Estimated by a model fitted to DFT

ceria (CeO2), manganese–nitrogen defect pair (Mn_i–N_O) by ML-hybrid DFT (HSE06) (remark: shallow levels aren't counted) => (-1/-2) level relative to the valence band maximum 3.49 eV
rutile SnO2 in P42/mnm, Sr on Sn's site next to Y on Sn's site by surrogate hybrid DFT (HSE06) (remark: shallow levels aren't counted) => (-1/-2) level relative to the valence band maximum 1.56 eV
HfZrO4 in Pc, C on O's site next to interstitial Cr, an ordered alloy by ML-hybrid DFT (HSE06) (remark: shallow levels aren't counted) => (+6/+4) level relative to the valence band maximum 2.3 eV
monoclinic HfO2 in P21/c, carbon–sulfur defect pair (C_i–S_O) by estimated hybrid DFT (HSE06) (remark: shallow levels aren't counted) => (0/-2) level relative to the valence band maximum 3.77 eV
rutile GeO2, potassium–arsenic defect pair (K_Ge–As_Ge) by ML-estimated hybrid DFT (HSE06) (remark: shallow levels aren't counted) => (-1/-2) level relative to the valence band maximum 1.58 eV
GaAs, copper–phosphorus defect pair (Cu_i–P_Ga) by estimated hybrid DFT (HSE06) (remark: shallow levels aren't counted) => (+1/-1) level relative to the valence band maximum 1.31 eV
Si, complex of a vanadium interstitial and a vanadium interstitial by estimated hybrid DFT (HSE06) (remark: shallow levels aren't counted) => (+2/+1) level relative to the valence band maximum 0.42 eV
hexagonal La2O3, hydrogen–beryllium defect pair (H_i–Be_La) by estimated hybrid DFT (HSE06) (remark: shallow levels aren't counted) => (+2/0) level relative to the valence band maximum 0.96 eV
3C-SiC, tin–aluminum defect pair (Sn_Si–Al_C) by surrogate hybrid DFT (HSE06) (remark: shallow levels aren't counted) => (+1/0) level relative to the valence band maximum 1.04 eV
α-quartz SiO2 in P3221, tellurium–carbon defect pair (Te_O–C_O) by ML-hybrid DFT (HSE06) (remark: shallow levels aren't counted) => (+1/0) level relative to the valence band maximum 3.04 eV
α-Al2O3 in R-3c, Cl on O's site next to Mo on Al's site by surrogate hybrid DFT (HSE06) (remark: shallow levels aren't counted) => (0/-1) level relative to the valence band maximum 6.94 eV
baddeleyite (ZrO2), yttrium–gallium defect pair (Y_Zr–Ga_O) by surrogate hybrid DFT (HSE06) (remark: shallow levels aren't counted) => (+2/0) level relative to the valence band maximum 2.96 eV
CaF2 in Fm-3m, Ba on Ca's site next to a vacancy of F by ML-hybrid DFT (HSE06) (remark: shallow levels aren't counted) => (0/-1) level relative to the valence band maximum 8.47 eV
Si2N2O in Cmc21, F on O's site next to Te on O's site by estimated hybrid DFT (HSE06) (remark: shallow levels aren't counted) => (+1/-1) level relative to the valence band maximum 3.73 eV
bixbyite In2O3 in Ia-3, nitrogen–potassium defect pair (N_i–K_i) by surrogate hybrid DFT (HSE06) (remark: shallow levels aren't counted) => (+1/0) level relative to the valence band maximum 1.72 eV
AlN, gallium–iron defect pair (Ga_Al–Fe_Al) by ML-predicted hybrid DFT (HSE06) (remark: shallow levels aren't counted) => (0/-1) level relative to the valence band maximum 3.39 eV
monoclinic Ga2O3, carbon–arsenic defect pair (C_O–As_Ga) by ML-estimated hybrid DFT (HSE06) (remark: shallow levels aren't counted) => (+6/+4) level relative to the valence band maximum 1.53 eV
cuprite Cu2O, nickel–titanium defect pair (Ni_i–Ti_Cu) by ML-estimated hybrid DFT (HSE06) (remark: shallow levels aren't counted) => (+1/0) level relative to the valence band maximum 1.63 eV